RhNdGa4 (I41/amd); ML-DFT-r2SCAN; wavelength at the reflectance minimum 507 nm
Zr₃NiRhPdAl₃ (P-6, No. 174); ML-DFT-r2SCAN; average interband ε₂ between 800 and 2500 nm 31
WZn2Ga (P4/mmm); ML-DFT-r2SCAN; elastic stiffness constant C44 93 GPa
strontium calcium cadmium phosphide (SrCaCdP₂) (Cmc2₁, No. 36), at 300 K; ML-r2SCAN+rVV10; 90% quantile of the κ_L-weighted phonon frequency distribution 130 1/cm